Properties predicted by machine learning (not first-principles results).

Calculations on Ba$_{2}$Si$_{2}$Tl [No. 127] with ML-r²SCAN yield an interband contribution to ε$_{2}$ at 0.5 eV of 28.8.
Calculations on CuMg$_{4}$Rh$_{2}$ [No. 166] with ML-r²SCAN yield an energy width ΔE of the hyperbolic window of 0.000 eV.
Calculations on kesterite-type CdCu$_{2}$S$_{4}$Sn with ML-r²SCAN yield a reflectance R (hν < E$_{g}$) of 0.263.
With ML-r²SCAN, we obtain for Tl2S3 [Cc] a F$_{vib}$(100 K) of 13.6 meV atom⁻¹.